ML-r2SCAN meta-GGA gives AlF<sub>6</sub>Zn (space group Fm-3m) a ρ<sub>0</sub> × λ of 32.2 ×10⁻¹⁶ Ω m².
ML-r2SCAN meta-GGA predicts that Al<sub>8</sub>Ca<sub>8</sub>Fe<sub>9</sub>Pd<sub>27</sub>Rh<sub>24</sub> (space group P4/mmm) has a current spin polarisation P of 40 %.
ML-r2SCAN meta-GGA gives InO<sub>12</sub>P<sub>3</sub>Ti<sub>2</sub> (space group R-3c) (T = 300 K) a heat-capacity-weighted anharmonic phonon linewidth as a percentage of frequency of 5.67.
ML-r2SCAN shifted to the HSE06 gap gives C<sub>10</sub>H<sub>11</sub>FeN<sub>4</sub>O<sub>3</sub>S (space group P-1) a n<sub>∞</sub> of 1.87.